Estimates for ideal, clean interfaces

Compound; Method; Remark; Work of separation [J/m²]
Pnma palladium monogermanide (011) deposited on Fd-3m germanium(111); estimated r²SCAN+rVV10; this method failed a lab check: work of separation; 1.83
I4/mmm Y2BiO2(101) deposited on I-42d silica(100); estimated r²SCAN+rVV10; this method failed a lab check: work of separation; 1.85
Fm-3m Ir(100) on Pna21 BiInO3(110); estimated r²SCAN+rVV10; this method failed a lab check: work of separation; 1.45
P63/m Si3N4(10-10) on Pnma CaSnO3(001); estimated r²SCAN+rVV10; -; 2.12
P2/c indium tantalate (110) deposited on Pna21 magnesium silicon nitride (010); estimated r²SCAN+rVV10; -; 2.29
Fm-3m gold(111) deposited on I4/mmm Ca4As2O(101); estimated r²SCAN+rVV10; this method failed a lab check: work of separation; 1.44
Fm-3m cobalt(110) deposited on Pbcn dimolybdenum carbide (101); estimated r²SCAN+rVV10; -; 4.76
R-3m copper aluminum oxide (01-12) deposited on Fm-3m strontium fluoride (110); estimated r²SCAN+rVV10; -; 0.84